Calculated results with some random noise added

Compound, System, Theory, Remark, Result
monoclinic HfO2, F_O-N_i pair, approximate HSE06, F_O–N_i can rearrange into a lower defect; N_i can rearrange into a lower defect, binding energy (positive if they attract) (F_O(+1) + N_i(+1) → F_O–N_i(+2)) -0.44 eV
4H-SiC, H_i-N_i pair, approximate HSE06, N_i can rearrange into a lower defect, binding energy for all-neutral constituents 3.61 eV